Within ML-r2SCAN+rVV10, the CaGa2SiAs4 (102) surface in I-42m, tetragonal is found to have an ionisation energy of 4.71 eV.
Within ML-r2SCAN+rVV10, Ru5Si3(110) [Pbam]/TiO2(100) [P42/mnm] (remark: this method failed a lab check) is found to have a work of separation of 1.40 J m⁻².
Within ML-r2SCAN, SrCa2Pd6PtB2 in R-3m is found to have an estimated Eg of 0.00 eV.
Within ML-HSE06+SOC, In0.125Ga0.875As/AlAs0.8125P0.1875 on AlAs0.9375P0.0625(001) (remark: this method failed a lab check) is found to have an Ec(second layer) - Ec(first layer) of 0.16 eV.
amorphous In62Ge33Ga5 oxide was studied in ML-r2SCAN+rVV10 (remark: a learned potential made the glass), where its ΔE_form equals -1.79 eV per atom.
Within ML-r2SCAN, glassy Si0.8W0.2O0.544N1.104 (remark: a learned potential made the glass) is found to have an ε(0) of 9.2.
Within ML-r2SCAN, CaNbO3 in R-3c, rhombohedral is found to have a shear modulus of elasticity of 77 GPa.
LaAsTe(001) [Pnma]/InP(111)B [F-43m] was studied in ML-r2SCAN+rVV10 (remark: this method failed a lab check), where its work of separation equals 1.06 J m⁻².
Within ML-r2SCAN, glassy (Al2O3)0.25(MgO)0.487(ZrO2)0.262 (remark: a learned potential made the glass) is found to have an ε(0) of 12.3.
A P vacancy in Cd2Si2SbP3 in C2, monoclinic was studied in ML-r2SCAN with HSE06 band edges (remark: further charges may be stable), where its trap level Et − Ev (+/0) equals 0.63 eV.
Ba2Pb3O8 in C2/m, monoclinic (temperature: 300) was studied in ML-r2SCAN, where its directionally averaged lattice thermal conductivity κl at 300 K for a monoisotopic composition (Peierls–Boltzmann equation, r2SCAN) equals 4.2 W/m·K.
N at the O position in Ba4Al6O13 in I-43m, cubic was studied in ML-HSE06 (remark: further charges may be stable), where its trap level Et − Ev (0/-) equals 2.80 eV.